Estimated by a model fitted to DFT

| formula | symmetry | system | method | binding energy with the Fermi level at the host's own trapped hole's level [eV] |
|---|---|---|---|---|
| HfO2 | Pca21 | F on O's site next to interstitial N | estimated HSE06 | -1.04 |